Approximate values: calculated results with some random noise added.

We report the approximate r2SCAN+rVV10 with HSE06 band edges valence band lineup (film measured from the substrate) for a CaO(100)/La2SiO5(100) junction as about 0.2 eV.
The approximate DFT-HSE06 value of the metastable donor ionization energy (0/+) for a defect pair of a fluorine substitutional on oxygen and a hafnium substitutional on lanthanum (FO–HfLa) in hexagonal lanthanum sesquioxide (P-3m1, trigonal) is about 1.06 eV.
The entry for Bi substituting for Ge or Si at the Si0.75Ge0.25/Si(001) heterointerface (1.69·10¹⁴ at./cm²) (remark: the alloy is an ordered stand-in) records the approximate DFT-r2SCAN energy at the substitutional site in the sixth Si atomic layer relative to the main interface site as about 0.1 eV.
Our approximate DFT-HSE06 estimate of the interface segregation energy with respect to a bulk-like site in GaN for Cu as an interstitial at the interface of AlN on GaN(0001) (2.85×10¹⁴ per cm²) is about 0.2 eV.
The value we adopt for the approximate DFT-HSE06 metastable trap level E_t − E_v (2+/3+) of a defect pair of an aluminum substitutional on tin and a nitrogen substitutional on oxygen (AlSn–NO) in rutile tin(IV) oxide (remark: Al_Sn–N_O(+3) has rearranged away from the named sites) is about 2.60 eV.
The approximate DFT-r2SCAN value of the migration barrier along [0 0 1] for Mo migration by the interstitial mechanism in Ga2O3 (C2/m, β-phase, charge +4, unpaired electrons: 2) (remark: r2SCAN's barrier changed by +0.31 eV from the smaller supercell to the larger, so it may not be converged in the cell's size; In r2SCAN a form with the displaced host atom further from the guest, or the host further rearranged, lies up to 0.3 eV below the lowest compact form) is 0.9 eV.
Applied to bismuth substituted for arsenic at the interface of In0.25Ga0.75As grown on GaAs(001) (1.56·10¹⁴ at./cm²), approximate DFT-HSE06 gives the energy at the As site in bulk GaAs relative to the main interface site as about 0.0 eV.
In this work, the binding energy E_b (energy released on pairing) for (Mg_{Hf}-Ti_{Hf})[4-] formed from Mg_{Hf}[2-] + Ti_{Hf}[2-] for a defect pair of a magnesium substitutional on hafnium and a titanium substitutional on hafnium (MgHf–TiHf) in hafnium(IV) oxide (Pca21, orthorhombic) (remark: Mg_Hf–Ti_Hf(-4) may not be converged) at the approximate DFT-r2SCAN level is -0.5 eV.
We consider the junction between the In0.5Al0.5P layer and the underlying (001)-oriented In0.5Ga0.5P, for which the approximate DFT-r2SCAN valence band lineup (In0.5Al0.5P measured from In0.5Ga0.5P) is about -0.33 eV.
Approximate DFT-r2SCAN interface segregation energy with respect to a bulk-like site in InP for the Sc-on-Al or Sc-on-In substitutional defect at the interface of In0.5Al0.5As on (001) InP (0.72·10¹⁴ at./cm²): about 0.0 eV.
Our approximate DFT-HSE06 estimate of the binding energy E_b (energy released on pairing) for neutral pair from neutral constituents for a defect pair of a cadmium substitutional on gallium and an oxygen substitutional on phosphorus (CdGa–OP) in zinc-blende gallium monophosphide is about 2.88 eV.
Checked the approximate DFT-r2SCAN ΔE relative to the closest pair (lowest found, q = 0, d = 4.52 Å) for Al on Si's site next to Bi on Si's site in diamond cubic Si (Fd-3m) and got 0.3 eV.
Approximate r2SCAN (VASP, on a learned potential's structure, cutoff ev: 450, grain ang: 15, mesh ang: 32, relaxed ang: 11) energy of segregation per defect for Cu Σ5(310) GB model 2 with C_i at site 2 and S_Cu at the tight site: about -1.05 eV.
Our approximate r2SCAN+rVV10 with HSE06 band edges estimate of the conduction band lineup (film measured from the substrate) for an AlF3(10-14)/ZnSe(110) junction is about 2.80 eV.
At the approximate DFT-r2SCAN level, the interface segregation energy with respect to a bulk-like site in Si0.5Ge0.5 for S substituting for Ge or Si at the Si0.5Ge0.5/Si(110) heterointerface (1.19·10¹⁴ at./cm²) (remark: the alloy is an ordered stand-in) is -0.01 eV.
